Neural-network predictions for materials that may not exist (not simulated directly).

Na$_{8}$MoW$_{3}$Cl$_{20}$O$_{2}$ in No. 5 | ML-r2SCAN+U+rVV10 | formation energy from the elements: -1.6 eV/atom
CuMg30CaO32 in P4/mmm | ML-r2SCAN | formation energy from the elements: -2.9 eV/atom
Ce$_{2}$Np$_{2}$N$_{7}$ in No. 227 | ML-r2SCAN | formation energy from the elements: -1.4 eV/atom
YScGe in No. 129 | ML-r2SCAN+rVV10 | formation energy from the elements: -0.9 eV/atom
Gd2VO2Se2 in C2/m | ML-r2SCAN | formation energy from the elements: -2.7 eV/atom
Ba$_{2}$CaBr$_{6}$ in No. 5 | ML-r2SCAN | formation energy from the elements: -2.4 eV/atom
CaNb6O16 in Cm | ML-PBEsol | formation energy from the elements: -2.8 eV/atom
Hf$_{24}$Ti$_{7}$OsO$_{64}$ in No. 8 | ML-r2SCAN | formation energy from the elements: -3.6 eV/atom